Surrogate-model predictions

[ML-estimated r2SCAN] SiC (P63mc), Ca_Si-V_Si pair in charge state +2, 4H: rate-limiting migration barrier = 4.92 eV
[estimated r2SCAN] germanium, Lu_Ge with a neighbouring V_Ge carrying total charge -2: migration energy = 1.91 eV
[estimated HSE06] HfSiO4 (I41/amd), interstitial Co diffusion, zircon-type, charge +2: rate-limiting migration barrier = 0.55 eV
[estimated r2SCAN] hexagonal La2O3, -1 state of Br in interstitial configuration: diffusion barrier = 0.92 eV